Machine-learning estimates for materials that may not exist.

Compound & Symmetry & System & Theory & Work function [eV] \\
\hline
PdSe2Cl & Cmcm & (010) surface & ML-r2SCAN+rVV10 & 5.85 \\